Estimates for ideal, clean interfaces

crystal  functional  remark  ideal work of separation (W_sep) [J/m^2]
Bi3Se4(0001) (R-3m)/Cs2ZrCl6(111) (Fm-3m) interface  ML-r2SCAN+rVV10  this method failed a lab check: work of separation  0.22